Machine-learning estimates, not calculations

Crystal  Theory  Remark  Work of separation [J/m^2]
P4/mmm TiAlN2(001) [rock salt (100)] on P-3m1 Li2CeP2(10-11)  ML-r2SCAN+rVV10  this method failed a lab check: work of separation  1.23
CrB-type NiB(010) covered by fcc Au(111)  ML-r2SCAN+rVV10  -  2.31
tetragonal RuIn3(101) covered by orthorhombic Sr2SnS4(100)  ML-r2SCAN+rVV10  -  1.05
rhombohedral AlF3(10-14) covered by cubic TiIr3(110)  ML-r2SCAN+rVV10  this method failed a lab check: work of separation  0.81
tetragonal AlInAs2(001) [zincblende (100)] covered by cubic InAs(110)  ML-r2SCAN+rVV10  -  0.62
hexagonal CuS(0001) covered by L12 NbIr3(111)  ML-r2SCAN+rVV10  -  2.51
Pm-3m YPt3(100) on P6/mmm SrAg5(0001)  ML-r2SCAN+rVV10  -  3.23
I4/mmm MoSi2(001) on I4/mmm In(110)  ML-r2SCAN+rVV10  -  1.63
Pm-3n V3Sn(100) on Fm-3m HgF2(100)  ML-r2SCAN+rVV10  this method failed a lab check: work of separation  3.53
B2 HoRh(111) covered by bcc K(111)  ML-r2SCAN+rVV10  -  1.07
AlB2-type YSi2(11-20) covered by monoclinic TaSe3(10-1)  ML-r2SCAN+rVV10  -  0.55
cubic ScPt3(110) covered by monoclinic TaSe3(001)  ML-r2SCAN+rVV10  -  2.12
P63/mmc TiSe(10-10) on Pm-3m TmIn3(110)  ML-r2SCAN+rVV10  -  1.36
bcc Li(110) covered by C15 NdPt2(110)  ML-r2SCAN+rVV10  -  2.37
P-6m2 NbN(10-10) on P42/nmc HfO2(100)  ML-r2SCAN+rVV10  this method failed a lab check: work of separation  1.36
Pm-3m SrHg(100) on Fm-3m Ar(110)  ML-r2SCAN+rVV10  this method failed a lab check: work of separation  0.12
Immm V3B4(001) on Pm-3m TiRe(100)  ML-r2SCAN+rVV10  -  8.85
cubic Yb(111) covered by orthorhombic PtGe2(010)  ML-r2SCAN+rVV10  -  2.42
cubic CoGa(111) covered by cubic ZrC(100)  ML-r2SCAN+rVV10  -  3.66
body-centered tetragonal In(001) covered by tetragonal Pt3Ge(101)  ML-r2SCAN+rVV10  -  2.31
tetragonal Mo3B2(201) covered by rock-salt PaAs(100)  ML-r2SCAN+rVV10  -  2.95
PbFCl-type LaSF(001) covered by chalcopyrite MgGeAs2(001)  ML-r2SCAN+rVV10  -  0.75
orthorhombic Si2N2O(010) covered by tetragonal Mn2Au(110)  ML-r2SCAN+rVV10  this method failed a lab check: work of separation  2.28
orthorhombic SrNbO3(010) covered by hcp Er(10-10)  ML-r2SCAN+rVV10  -  2.81
tetragonal GeO2(101) covered by cubic Ge(110)  ML-r2SCAN+rVV10  -  1.47
hexagonal Pt2Si3(10-10) covered by L12 ThRh3(110)  ML-r2SCAN+rVV10  -  4.43
P-3m1 Ge2Sb2Te5(0001) on Fm-3m ZrO2(111)  ML-r2SCAN+rVV10  -  0.32
P-3m1 SrZn2P2(10-11) on Immm LiC(112)  ML-r2SCAN+rVV10  -  0.8
monoclinic HgCdO2(100) covered by orthorhombic CrB(111)  ML-r2SCAN+rVV10  this method failed a lab check: work of separation  1.77
orthorhombic BaH2(001) covered by hexagonal Ta2AlC(0001)  ML-r2SCAN+rVV10  this method failed a lab check: work of separation  1.41
Fm-3m Pd(110) on P63mc ZnS(10-10)  ML-r2SCAN+rVV10  this method failed a lab check: work of separation  1.75
hexagonal CdSe(0001)A covered by hexagonal ZrB2(0001)  ML-r2SCAN+rVV10  this method failed a lab check: work of separation  2.92